Machine-learning estimates, not calculations

{"compound": "TiSi-terminated Mn5Si3-type pentatitanium trisilicide (10−11)/lead(001) interface", "method": "ML-estimated r2SCAN+rVV10", "remark": "this method has passed no lab check, and failed one on pairs that react", "work of separation [J/m²]": 1.69}
{"compound": "cubic aluminum(111) on top of cubic germanium(100)", "method": "ML-estimated r2SCAN+rVV10", "remark": "this method failed a lab check: work of separation", "work of separation [J/m²]": 1.57}
{"compound": "tetragonal Nb4N5(100) on top of tetragonal dihafnium silicide (001)", "method": "ML-estimated r2SCAN+rVV10", "work of separation [J/m²]": 4.08}
{"compound": "cubic scandium trialuminide (100) on top of tetragonal diplatinum silicide (112)", "method": "ML-estimated r2SCAN+rVV10", "work of separation [J/m²]": 3.42}
{"compound": "tetragonal hafnium silicate (100) on top of cubic thorium dioxide (111)", "method": "ML-estimated r2SCAN+rVV10", "work of separation [J/m²]": 1.28}
{"compound": "R-3c InF3(0001) on P21/m HfS3(001)", "method": "ML-estimated r2SCAN+rVV10", "work of separation [J/m²]": 0.26}
{"compound": "cubic triiron silicide (100) on top of cubic VTc(110)", "method": "ML-estimated r2SCAN+rVV10", "work of separation [J/m²]": 4.68}
{"compound": "AgMg(110) on SnO2(110) (rutile structure)", "method": "ML-estimated r2SCAN+rVV10", "remark": "this method failed a lab check: a work of adhesion's change between two substrates", "work of separation [J/m²]": 2.01}
{"compound": "rhombohedral MoB2-type molybdenum diboride (01−12)/lanthanum(111) interface", "method": "ML-estimated r2SCAN+rVV10", "remark": "this method has passed no lab check, and failed one on pairs that react", "work of separation [J/m²]": 3.23}
{"compound": "monoclinic Pt3Si(11-1) on top of cubic barium magnesium tungstate (111)", "method": "ML-estimated r2SCAN+rVV10", "remark": "this method failed a lab check: work of separation", "work of separation [J/m²]": 1.42}
{"compound": "cubic gold(111) on top of silica(001) (I-42d)", "method": "ML-estimated r2SCAN+rVV10", "remark": "this method failed a lab check: work of separation", "work of separation [J/m²]": 0.97}
{"compound": "tetragonal pentaniobium trisilicide (100) on top of cubic YAg(100)", "method": "ML-estimated r2SCAN+rVV10", "work of separation [J/m²]": 3.16}
{"compound": "cubic germanium(100) on top of tetragonal Ca4Sb2O(001)", "method": "ML-estimated r2SCAN+rVV10", "work of separation [J/m²]": 0.88}
{"compound": "P6422 TaSi2(0001) on I4/m Ti5Se4(110)", "method": "ML-estimated r2SCAN+rVV10", "work of separation [J/m²]": 1.81}
{"compound": "Fm-3m NiSi2(110) on P-6m2 MoP(10-10)", "method": "ML-estimated r2SCAN+rVV10", "work of separation [J/m²]": 1.85}
{"compound": "rhombohedral KYS2(10-14) on top of orthorhombic silicon diselenide (010)", "method": "ML-estimated r2SCAN+rVV10", "work of separation [J/m²]": 0.31}
{"compound": "cubic ScRh3(111) on top of cubic strontium manganite (111)", "method": "ML-estimated r2SCAN+rVV10", "remark": "this method failed a lab check: work of separation", "work of separation [J/m²]": 2.8}
{"compound": "hexagonal Nb3S4(10-10) on top of hexagonal Ti2InN(0001)", "method": "ML-estimated r2SCAN+rVV10", "work of separation [J/m²]": 2.99}
{"compound": "rhombohedral PtCoO2(01-12) on top of orthorhombic SrSn(001)", "method": "ML-estimated r2SCAN+rVV10", "work of separation [J/m²]": 1.61}
{"compound": "cubic calcium(111) on top of tantalum nitride (10-10) (P-6m2)", "method": "ML-estimated r2SCAN+rVV10", "work of separation [J/m²]": 2.19}
{"compound": "orthorhombic Ti2Se(100) on top of hexagonal tungsten carbide (11-20)", "method": "ML-estimated r2SCAN+rVV10", "work of separation [J/m²]": 4.08}
{"compound": "orthorhombic dimolybdenum carbide (101) on top of cubic potassium hexachloroplatinate (111)", "method": "ML-estimated r2SCAN+rVV10", "remark": "this method failed a lab check: work of separation", "work of separation [J/m²]": 1.78}
{"compound": "tetragonal tin dioxide (100) on top of monoclinic Lu2WO6(001)", "method": "ML-estimated r2SCAN+rVV10", "work of separation [J/m²]": 1.33}
{"compound": "lithium niobate-type lithium niobate (11−20)/calcium(001) interface", "method": "ML-estimated r2SCAN+rVV10", "remark": "this method failed a lab check: a work of adhesion's change between two substrates", "work of separation [J/m²]": 1.72}